# Predictions of a model fitted to DFT for materials that may not exist (not calculations)

Formula & Space group & System & Functional & ΔE_N (RPBE) [eV] \\
\hline
BiIr2O7 & Aea2 & (111) surface & ML-RPBE & 1.17 \\
orthorhombic BNbNi & No. 62 & (2 1 0) face & ML-RPBE & -1.10 \\